P213 ZrOS(100) on Fm-3m TiN(100) was studied in ML-r2SCAN+rVV10 (remark: this method failed a lab check), where its work of separation W<sub>sep</sub> equals 1.88 J/m². Within ML-r2SCAN, glassy Si-Mg-B-Al-O-N (cation ratio Si:Mg:B:Al = 62:17:11:10, N/(N+O) = 0.51) (remark: a learned potential made the glass) is found to have an ε<sub>s</sub> of 7.5. Within ML-r2SCAN+rVV10 with HSE06 band edges, nitrogen at a substitutional site (NTe) in Te [P3<sub>1</sub>21, #152] (remark: further charges may be stable) is found to have a (0/-) acceptor level above the valence band of 0.01 eV. Within ML-r2SCAN+rVV10, monolayer HfSe2 on 1T-TaS2 is found to have an unrelaxed separation energy per unit area of 0.27 J/m². Within ML-r2SCAN, Rh solute in hcp Co at 550 K is found to have a ΔG<sub>seg</sub> (bulk → GB) of -0.19 eV. K3GaS3 [P21/c] was studied in ML-r2SCAN (remark: without LO-TO splitting), where its ω<sub>max</sub>(Γ) equals 375 cm⁻¹. Within an ML model of the study of adsorption in HSE06+D4 (starting from r2SCAN's structures), the BaMg<sub>4</sub>Si<sub>2</sub>(151) surface [Cmmm, #65] is found to have a HSE06+D4 adsorption energy of oxygen of -2.10 eV. LiNb<sub>6</sub>Cl<sub>19</sub> [Pmma, #51] was studied in ML-HSE06, where its predicted electronic band gap equals 1.22 eV. Within an ML model of a dielectric-dependent hybrid+SOC, the junction between β-Ga<sub>0.75</sub>Al<sub>1.25</sub>O<sub>3</sub> and β-In<sub>0.25</sub>Al<sub>0.75</sub>GaO<sub>3</sub>, strained to β-In<sub>0.5</sub>Ga<sub>1.5</sub>O<sub>3</sub> (010) (remark: this method failed a lab check) is found to have a conduction band discontinuity ΔE<sub>c</sub> (positive if higher in β-Al<sub>0.75</sub>In<sub>0.25</sub>GaO<sub>3</sub>) of -0.64 eV. Within ML-PBEsol, CoPt<sub>7</sub> [Fm-3m, #225] is found to have a room-temperature resistivity of 9.8 micro-ohm cm. Within ML-r2SCAN+rVV10, Cu<sub>2</sub>HfSeS<sub>2</sub> [C2/m, #12] is found to have a predicted electronic band gap of 0.83 eV. Within ML-r2SCAN+rVV10, Al<sub>2</sub>Te<sub>2</sub>S [P4<sub>1</sub>, #76] is found to have a shear modulus of 18.0 GPa. Within ML-r2SCAN, α-FeSi2 on BeTe(110) is found to have a specific interface energy γ<sub>i</sub> of 1.89 J/m². Within an ML model of a learned potential, glassy Si-Al-Sc-O-N (cation ratio Si:Al:Sc = 46:38:16, N/(N+O) = 0.29) is found to have a volumetric mass density of 2.92 g cm⁻³. Within ML-r2SCAN, an amorphous SiO<sub>2</sub>/HfO<sub>2</sub> gate stack with 50% B–50% Eu oxide dipole layer (remark: a learned potential made the glass; this method failed a lab check; the HfO2 is largely crystalline) is found to have a ΔV<sub>T</sub> of -0.340 V. BaGdCN<sub>3</sub> [Cmce, #64] was studied in ML-HSE06, where its predicted electronic band gap equals 2.78 eV. Within ML-r2SCAN, the La<sub>2</sub>TiNbO<sub>3</sub>N<sub>3</sub>(010) surface [Pm, #6] is found to have a VBM depth below vacuum of 4.76 eV. Within ML-r2SCAN with HSE06's shift, glassy Sn–In–Te–Se (13 at.% Sn, 8 at.% In, 62 at.% Te and 17 at.% Se) (remark: a learned potential made the glass; this method failed a lab check) is found to have a predicted optical gap E<sub>opt</sub> from Tauc extrapolation of 0.47 eV. Within ML-r2SCAN+D3, amorphous Ge25As14Te61 (remark: a learned potential made the glass) is found to have a formation energy per atom (ΔE<sub>f</sub>) of 0.08 eV/atom. Within ML-HSE06+SOC, the junction between Zn<sub>0.875</sub>Mg<sub>0.125</sub>S<sub>0.0625</sub>Te<sub>0.9375</sub> and In<sub>0.5625</sub>Al<sub>0.0625</sub>Ga<sub>0.375</sub>As<sub>0.5</sub>Sb<sub>0.5</sub>, strained to GaSb (001) (remark: this method failed a lab check) is found to have a conduction band discontinuity ΔE<sub>c</sub> (positive if higher in In<sub>0.5625</sub>Al<sub>0.0625</sub>Ga<sub>0.375</sub>As<sub>0.5</sub>Sb<sub>0.5</sub>) of -1.05 eV. Within ML-r2SCAN+rVV10, glassy barium magnesium oxide (Ba<sub>0.87</sub>Mg<sub>0.13</sub>O) (remark: a learned potential made the glass) is found to have a Young's modulus E of 39.8 GPa. Within ML-HSE06, C<sub>15</sub>H<sub>10</sub>N<sub>2</sub>O<sub>2</sub>S [Cc, #9] is found to have a predicted electronic band gap of 3.26 eV. glassy Zr-O-N (N/(N+O) = 0.65) was studied in ML-r2SCAN+rVV10 (remark: a learned potential made the glass), where its volumetric mass density equals 5.57 g cm⁻³. a film of orthorhombic CaSc<sub>2</sub>O<sub>4</sub> (100) on rhombohedral InF<sub>3</sub> (01-12), coincidence cell 2 was studied in ML-r2SCAN+rVV10 (remark: this method failed a lab check), where its work of separation W<sub>sep</sub> equals 1.27 J/m².